At the ML-r2SCAN meta-GGA level, monoclinic Cu5Pt2Al5 (C2/m) shows an absorptive part of the interband relative permittivity at 1 eV of 30.9.
At the ML-r2SCAN meta-GGA level, tetragonal Sn2AgSc2 (P4/mbm) shows an absorptive part of the interband relative permittivity at 1 eV of 23.9.